Surrogate-model predictions

Formula	Space group	System	Functional	Remark	Result
sinoite (Si2N2O)	-	Zr_Si-V_O complex	surrogate HSE06	-	association energy for Zr_Si(0) + v_O(+2) → Zr_Si–v_O(+2) 1.41 eV
rutile TiO2	-	complex of Re substituting for Ti and Si on the Ti site	surrogate HSE06	-	energy lowering upon pairing, Re_Ti(+3) + Si_Ti(+1) → Re_Ti–Si_Ti(+4) 0 eV
SiC	-	Li_C–V_C pair with charge +1, 3C	surrogate r2SCAN	-	activation energy for migration 4.69 eV
zinc-blende InP	-	N_P-Co_i pair	ML-predicted HSE06	shallow levels aren't counted	transition level above valence band (+2/+1) 0.25 eV
alpha-Al2O3	R-3c	Ca on Al's site next to Te on O's site	surrogate HSE06	-	binding energy (positive if they attract) (Ca_Al(-1) + Te_O(+2) → Ca_Al–Te_O(+1)) 1.93 eV
polar orthorhombic HfO2	-	carbon atom occupying a hafnium site paired with interstitial beryllium	ML-estimated HSE06	-	fixed-charge binding energy (q = -4) 2.99 eV
zircon, ZrSiO4	-	Ca on Si's site next to Fe on Zr's site	ML-estimated HSE06	-	complex binding energy with E_F at mid-gap -0.2 eV
wurtzite GaN	-	Mn on Ga's site next to P on N's site	ML-HSE06	-	binding energy (positive if they attract) (Mn_Ga(+1) + P_N(0) → Mn_Ga–P_N(+1)) 0.81 eV